Rough figures, taken from calculations and perturbed at random

approximate HSE06 hybrid DFT gives an Y–Ta defect pair (Y_Hf–Ta_Hf) in HfO₂ in Pca2₁, No. 29 a binding energy E_b for E_F at midgap (isolated defects minus complex) of 0.37 eV. approximate r2SCAN meta-GGA gives V_Al-mediated Sn_Al diffusion in θ-Al₂O₃ (q = -2) (remark: The r2SCAN search in the smaller supercell gave a path whose top lies 0.3 eV above this path's highest saddle in that same cell) a migration energy along [0 1 0] of 2.43 eV.